Calculated results with some random noise added

Calculations on the Cl–vacancy pair moving on the O sublattice in MgO (Fm-3m) (rock-salt, charge state +1) with approximate HSE06 hybrid DFT (remark: At the highest saddle the closed shell isn't the lowest electronic state) yield an Em (3D) of 4.75 eV.
Calculations on an Al vacancy paired with a Sc atom occupying an Al lattice site in wurtzite AlN (P63mc) with approximate HSE06 hybrid DFT (remark: Sc_Al–v_Al can rearrange into a lower defect) yield a (0/+) donor level above the valence band of 0.96 eV.
Calculations on a Nb atom occupying a Zr lattice site paired with a Ge atom occupying a Zr lattice site in monoclinic ZrO2 with approximate HSE06 hybrid DFT yield an E_bind (Ge_Zr (q = +1) + Nb_Zr (q = +1) → (Ge_Zr-Nb_Zr) (q = +2), positive if bound) of -0.31 eV.
Calculations on a vacancy of Si next to a vacancy of Si in diamond cubic Si (Fd-3m) with approximate HSE06 hybrid DFT yield an E_bind (V_Si (q = -1) + V_Si (q = -1) → (V_Si-V_Si) (q = -2), positive if bound) of 2.08 eV.
Calculations on a vanadium atom occupying a Si lattice site paired with a Cl atom occupying a C lattice site in 4H-SiC with approximate HSE06 hybrid DFT yield a (-/0) acceptor level below the conduction band of -0.13 eV.
Calculations on a Ga vacancy paired with a Sn atom occupying a Ga lattice site in cubic GaAs with approximate HSE06 hybrid DFT (remark: Sn_Ga–v_Ga can rearrange into a lower defect) yield a (2-/-) double acceptor level above the valence band of 0.33 eV.
Calculations on vanadium migration by the interstitial mechanism in SiO2 (P3221) (α-quartz, charge +2, unpaired electrons: 3) with approximate HSE06 hybrid DFT yield a [0 0 1] migration barrier of 0.83 eV.
Calculations on an O vacancy paired with a F atom occupying an O lattice site in alpha-Al2O3 with approximate HSE06 hybrid DFT (remark: F_O–v_O(-2) has rearranged away from the named sites) yield an E_bind (F_O (q = -1) + V_O (q = -1) → (F_O-V_O) (q = -2), positive if bound) of 1.46 eV.
With approximate HSE06 hybrid DFT, we obtain for a W atom occupying a Hf lattice site paired with a La atom occupying a Zr lattice site in ordered Hf0.5Zr0.5O2 (Pc) (compositionally ordered alloy) an E_bind (La_Zr (q = -1) + W_Hf (q = +2) → (La_Zr-W_Hf) (q = +1), positive if bound) of 0.69 eV.
With approximate HSE06 hybrid DFT, we obtain for a Mg atom occupying a Hf lattice site paired with an In atom occupying a Hf lattice site in monoclinic HfO2 (remark: the host may rearrange around In_Hf–Mg_Hf(0)) a (-/0) acceptor level above the valence band of 0.77 eV.
Calculations on a Si atom occupying a Ge lattice site paired with a F atom occupying an O lattice site in rutile GeO2 (P42/mnm) with approximate HSE06 hybrid DFT yield an E_bind (F_O (q = +1) + Si_Ge (q = 0) → (F_O-Si_Ge) (q = +1), positive if bound) of 0.06 eV.